Machine-learning estimates for known or invented materials:

Ra₂CuTeO₆ (I4/mmm, No. 139)
functional: ML-r2SCANh
predicted Eg: 2.35 eV